According to ML-r2SCAN meta-GGA, W6LuGa (space group Pm-3) has an ε2^inter(1.5 eV) of 35.

According to ML-r2SCAN meta-GGA, Ti2MnRh3 (space group Cmmm) has an ε2^inter(1.5 eV) of 25.

According to ML-r2SCAN meta-GGA, CaMnZn5As3Ir (space group Cm) has an ε2^inter(1.5 eV) of 15.

According to ML-r2SCAN meta-GGA, HoCr4Al8 (space group I4/mmm) has an ε2^inter(1.5 eV) of 27.

According to ML-r2SCAN meta-GGA, Cu3GeTe4 (space group P-43m) has an ε2^inter(1.5 eV) of 7.

According to ML-r2SCAN meta-GGA, Hf2ZrP2 (space group Cm) has an ε2^inter(1.5 eV) of 26.

At the ML-r2SCAN meta-GGA level, Ga2Co5Ni5Bi2 (space group C2/m) shows an ε2^inter(1.5 eV) of 28.

At the ML-r2SCAN meta-GGA level, Hf6ZrAl3Ga2 (space group P21/m) shows an ε2^inter(1.5 eV) of 22.

According to ML-r2SCAN meta-GGA, ZnRu (space group Pm-3m) has an ε2^inter(1.5 eV) of 11.

At the ML-r2SCAN meta-GGA level, CaZn2AuAl (space group I4mm) shows an ε2^inter(1.5 eV) of 23.

According to ML-r2SCAN meta-GGA, RhCu4Ge (space group C2/m) has an ε2^inter(1.5 eV) of 23.

At the ML-r2SCAN meta-GGA level, YCuRu (space group C2/m) shows an ε2^inter(1.5 eV) of 31.

According to ML-r2SCAN meta-GGA, Mn7Zn7PdRu7Rh7 (space group F-43m) has an ε2^inter(1.5 eV) of 33.

At the ML-r2SCAN meta-GGA level, W2CrIr2B5 (space group Imm2) shows an ε2^inter(1.5 eV) of 33.

At the ML-r2SCAN meta-GGA level, Sc4GaCSb (space group Cmcm) shows an ε2^inter(1.5 eV) of 20.

According to ML-r2SCAN meta-GGA, Ni6SiLa2 (space group Immm) has an ε2^inter(1.5 eV) of 28.

At the ML-r2SCAN meta-GGA level, La2Cu3AuAl4 (space group P-4m2) shows an ε2^inter(1.5 eV) of 16.

According to ML-r2SCAN meta-GGA, Hf2Pd5Au (space group Pbam) has an ε2^inter(1.5 eV) of 14.

At the ML-r2SCAN meta-GGA level, TbPrNi (space group Cmcm) shows an ε2^inter(1.5 eV) of 25.

At the ML-r2SCAN meta-GGA level, Y3Sb2P4Ir5 (space group F-43m) shows an ε2^inter(1.5 eV) of 14.

At the ML-r2SCAN meta-GGA level, Y3Ru2Ag (space group P4/mmm) shows an ε2^inter(1.5 eV) of 19.

At the ML-r2SCAN meta-GGA level, YSiMg14 (space group P4/mmm) shows an ε2^inter(1.5 eV) of 35.

At the ML-r2SCAN meta-GGA level, YPt2CuAl (space group I-4m2) shows an ε2^inter(1.5 eV) of 19.

At the ML-r2SCAN meta-GGA level, La2Rh5InGe2 (space group P4/mbm) shows an ε2^inter(1.5 eV) of 22.

According to ML-r2SCAN meta-GGA, Zn5Cu7Ir2Au8 (space group I-4) has an ε2^inter(1.5 eV) of 26.

According to ML-r2SCAN meta-GGA, La2Au3Zn4Al (space group P-4m2) has an ε2^inter(1.5 eV) of 18.

According to ML-r2SCAN meta-GGA, Zr9Zn3Pd (space group Cmmm) has an ε2^inter(1.5 eV) of 32.

At the ML-r2SCAN meta-GGA level, Ag6AlN (space group P4/mmm) shows an ε2^inter(1.5 eV) of 15.

According to ML-r2SCAN meta-GGA, Ta4InC2As (space group P-6m2) has an ε2^inter(1.5 eV) of 22.

At the ML-r2SCAN+rVV10 level, Y3La2As (space group I4/mmm) shows an ε2^inter(1.5 eV) of 23.

According to ML-r2SCAN meta-GGA, Ca2YHfAs4 (space group P2/m) has an ε2^inter(1.5 eV) of 11.

At the ML-r2SCAN meta-GGA level, Sc2Cu12Si7 (space group P-3) shows an ε2^inter(1.5 eV) of 28.